Compound & Symmetry & Case & Method & Remark & Result \\
\hline
K$_{4}$La$_{2}$Th$_{4}$MgSe$_{14}$ & I$\bar{4}$2m, #121 & - & ML-HSE & - & predicted bandgap 2.4 eV \\
ErAs(100) [Fm$\bar{3}$m] deposited on SrCO$_{3}$(100) [Pnma] & - & - & ML-r2SCAN+rVV10 with HSE06 band edges & this method failed a lab check; 4f levels left out & n-type SBH 2.2 eV \\
MnWC$_{2}$ & P6$_{3}$/mmc, #194 & - & ML-r2SCAN, quasi-harmonic to first order & - & mean linear thermal expansion coefficient at 300 K from r2SCAN 6 ppm/°C \\
KTa0.25Nb0.75O3/CaSnO3 on SrTiO3(001) & - & - & an ML model of a dielectric-dependent hybrid + spin-orbit coupling & this method failed a lab check & valence band step from CaSnO$_{3}$ to KTa$_{0.25}$Nb$_{0.75}$O$_{3}$ 0.7 eV \\
a-Ge$_{0.1}$As$_{0.34}$Se$_{0.56}$ & - & - & ML-r2SCAN+D3 & a learned potential made the glass & ΔE$_{f}$ -0.1 eV atom⁻¹ \\
RbNa$_{2}$SbCl$_{6}$ & R3, #146 & - & ML-r2SCAN+rVV10 & - & predicted bandgap 3.9 eV \\
BaZr0.25Hf0.75O3/LaScO3 on KTaO3(001) & - & - & an ML model of a dielectric-dependent hybrid + spin-orbit coupling & this method failed a lab check & valence band step from LaScO$_{3}$ to BaZr$_{0.25}$Hf$_{0.75}$O$_{3}$ -0.4 eV \\
Hf$_{7}$Cr$_{2}$Te$_{7}$S$_{10}$ & P$\bar{6}$, #174 & at 300 K & ML-r2SCAN+rVV10 & - & isotopically pure κ$_{ph}$ 4 W/(m K) \\